# Learned estimates of DFT results for possibly hypothetical materials

Task: estimate the ML-DFT-r2SCAN result for P as a dilute alloying solute in Zr in P6$_3$/mmc.
Answer: enthalpy of solution from the pure element -1.48 eV

Q: What does ML-DFT-r2SCAN give for a TiAl$_3$ contact to diamond(110)?
A: The interfacial energy is 3.30 J m⁻².